{"compound": "crystalline MoC on amorphous HfSiO4", "method": "ML-DFT-r2SCAN", "remark": "a learned potential made the glass", "unrelaxed W_ad [J m⁻²]": 0.9}
{"compound": "ZrO2 with a SiSc metal gate", "method": "ML-DFT-r2SCAN", "remark": "a learned potential made the glass", "unrelaxed W_ad [J m⁻²]": 3.2}
{"compound": "ZrO2 with a crystalline Zr3Ni metal gate, with 7 O/nm² at the interface", "method": "ML-DFT-r2SCAN", "remark": "a learned potential made the glass", "unrelaxed W_ad [J m⁻²]": 3.5}
{"compound": "HfO2 with an AlTc metal gate", "method": "ML-DFT-r2SCAN", "remark": "a learned potential made the glass", "unrelaxed W_ad [J m⁻²]": 2.3}
{"compound": "HfO2 with a crystalline MoTiN2 metal gate, with 2 O/nm² at the interface", "method": "ML-DFT-r2SCAN", "remark": "a learned potential made the glass", "unrelaxed W_ad [J m⁻²]": 3.5}
{"compound": "Al2O3 with a Sc3Tl metal gate", "method": "ML-DFT-r2SCAN", "remark": "a learned potential made the glass", "unrelaxed W_ad [J m⁻²]": 3.2}
{"compound": "SiO2 with an IrTi metal gate", "method": "ML-DFT-r2SCAN", "remark": "a learned potential made the glass", "unrelaxed W_ad [J m⁻²]": 2.0}
{"compound": "Ru3Mn on amorphous Al2O3", "method": "ML-DFT-r2SCAN", "remark": "a learned potential made the glass", "unrelaxed W_ad [J m⁻²]": 1.6}
{"compound": "Al2O3 with a Sc3Mg metal gate", "method": "ML-DFT-r2SCAN", "remark": "a learned potential made the glass", "unrelaxed W_ad [J m⁻²]": 3.6}
{"compound": "Al2O3 with a La3Au metal gate", "method": "ML-DFT-r2SCAN", "remark": "a learned potential made the glass", "unrelaxed W_ad [J m⁻²]": 3.1}
{"compound": "ZrO2 with an AuIr metal gate", "method": "ML-DFT-r2SCAN", "remark": "a learned potential made the glass", "unrelaxed W_ad [J m⁻²]": 0.8}
{"compound": "SiO2 with a crystalline VN metal gate", "method": "ML-DFT-r2SCAN", "remark": "a learned potential made the glass", "unrelaxed W_ad [J m⁻²]": 0.8}
{"compound": "HfO2 with a CoTa metal gate", "method": "ML-DFT-r2SCAN", "remark": "a learned potential made the glass", "unrelaxed W_ad [J m⁻²]": 3.2}
{"compound": "Al2O3 with a crystalline TaZrN2 metal gate", "method": "ML-DFT-r2SCAN", "remark": "a learned potential made the glass", "unrelaxed W_ad [J m⁻²]": 1.1}
{"compound": "SiO2 with a Mo3Ru metal gate", "method": "ML-DFT-r2SCAN", "remark": "a learned potential made the glass", "unrelaxed W_ad [J m⁻²]": 1.6}
{"compound": "Al2O3 with a RuFe metal gate", "method": "ML-DFT-r2SCAN", "remark": "a learned potential made the glass", "unrelaxed W_ad [J m⁻²]": 1.6}
{"compound": "HfO2 with a crystalline Ti3VC4 metal gate, with 4.5 O/nm² at the interface", "method": "ML-DFT-r2SCAN", "remark": "a learned potential made the glass", "unrelaxed W_ad [J m⁻²]": 3.6}
{"compound": "ZrO2 with a SrAl metal gate", "method": "ML-DFT-r2SCAN", "remark": "a learned potential made the glass", "unrelaxed W_ad [J m⁻²]": 2.6}
{"compound": "HfSiO4 with a largely disordered HfRu metal gate, with 2 O/nm² at the interface", "method": "ML-DFT-r2SCAN", "remark": "a learned potential made the glass", "unrelaxed W_ad [J m⁻²]": 2.9}
{"compound": "HfO2 with a FeSi3 metal gate", "method": "ML-DFT-r2SCAN", "remark": "a learned potential made the glass", "unrelaxed W_ad [J m⁻²]": 1.6}
{"compound": "largely disordered NiTa on amorphous Al2O3 with 4.5 O/nm² between them", "method": "ML-DFT-r2SCAN", "remark": "a learned potential made the glass", "unrelaxed W_ad [J m⁻²]": 2.7}
{"compound": "VMo on amorphous Al2O3", "method": "ML-DFT-r2SCAN", "remark": "a learned potential made the glass", "unrelaxed W_ad [J m⁻²]": 2.6}
{"compound": "HfO2 with an Ir3Ru metal gate", "method": "ML-DFT-r2SCAN", "remark": "a learned potential made the glass", "unrelaxed W_ad [J m⁻²]": 2.0}
{"compound": "HfO2 with a crystalline Ir3Hf metal gate", "method": "ML-DFT-r2SCAN", "remark": "a learned potential made the glass", "unrelaxed W_ad [J m⁻²]": 3.3}